Surrogate-model predictions

| Formula | Space group | Case | Theory | Remark | Result |
|---|---|---|---|---|---|
| α-quartz SiO2 | - | nearest-neighbor pair of substitutional Sn on the Si sublattice and a Cu atom occupying a Si site | estimated HSE06 | shallow levels aren't counted | location of ε(-2/-3) above the valence band edge 4.94 eV |
| monoclinic ZrO2 | - | single Ba atom replacing Zr adjacent to Ga at a site normally held by Zr | surrogate HSE06 | shallow levels aren't counted | transition level above valence band (-1/-3) 2.21 eV |
| monoclinic HfO2 | P21/c | complex of Si occupying one Hf site and one Mo atom in place of a host Hf atom at nearest-neighbour separation | ML-HSE06 | shallow levels aren't counted | energy of the 0/-1 transition above the valence band top 4.51 eV |
| α-Al2O3 | - | Cl on the O sublattice and the Fe-on-Al substitution side by side | ML-HSE06 | shallow levels aren't counted | +2/+1 thermodynamic level (from VBM) 0.74 eV |
| beta-Ga2O3 | C2/m | N on O's site next to P on Ga's site | ML-predicted HSE06 | shallow levels aren't counted | transition level above valence band (+3/+2) 0.83 eV |